Properties predicted by machine learning for known or invented materials:

With ML-r2SCAN meta-GGA, we obtain for TmCrO3 in Pnma (remark: 4f moments left out) a largest atomic moment of 2.33 μB.
With ML-r2SCAN meta-GGA, we obtain for Mn₄ZrSi₂ in Pnnm, orthorhombic a vibrational free energy (600 K) of -101 meV/atom.
With ML-r²SCAN + spin-orbit coupling, we obtain for MgCaCs₁₂S₈ in R3m, rhombohedral a r2SCAN gap with the coupling of 2.34 eV.
With ML-r²SCAN+rVV10, we obtain for Ti₃At₂N₃F in Pmmn, orthorhombic an estimated band gap with spin-orbit coupling of 0.01 eV.